Estimates, from a fitted model

Each compound, then its ML-estimated band gap energy [eV]
Lu2Ba0.1Cd0.9S4 is 2.54
Ge0.81As0.19 is 0.54
EuSnHgSe4 is 1.79
Cu0.23Fe0.77O is 1.42
BiPbO3 is 1.85
KZn2BBr2Se3 is 4.03
Rb4PdP2S8 is 2.06
AuSI is 1.76
Ba0.25Sr0.75B2F8 is 11.16
Al0.8Ga1.2O3 is 5.87
NiFe1.5Al0.5O4 is 2.07
Cu2GeSe2.66S0.34 [Imm2] is 0.99
EuBiO3 is 2.55
Ag2ZnSiTe4 is 1.60
SrCoGeO4 is 2.99
AgH is 2.02